Estimates, from a fitted model

Columns: ML-estimated Debye temperature Θ_D [K]; ML-estimated bulk modulus [GPa]; ML-estimated heat of formation [eV/atom]; ML-estimated thermal conductivity [W/(cm K)]
Pt3B = 236, 260, -0.19, 0.32
N0.2C0.8 = 639, 56, 0.20, 0.63
Tc0.8Ru0.2 = 448, 290, -0.05, 0.44
LuIn2Pd5 (I4/mmm) = 251, 130, -0.75, 0.33
MnBAu (Pnma) = 321, 140, -0.15, 0.13
FeBrO = 234, 33, -1.25, 0.069
Hf2ErC = 286, 110, -0.63, 0.20
Mn3.06Ge0.94 = 384, 67, -0.14, 0.09
Ni2TaIn = 241, 170, -0.26, 0.14
Ti(TeO4)2 = 493, 100, -1.63, 0.058
Ti2Si = 591, 140, -0.72, 0.31
HoZn0.7Pt1.3 = 224, 130, -1.01, 0.21
Co1.25Sn0.1Ge0.9 = 392, 160, -0.20, 0.10
TaGa5Co = 307, 120, -0.27, 0.24
ErW2GeB = 339, 190, -0.42, 0.12
NiAu2 = 221, 170, 0.03, 1.0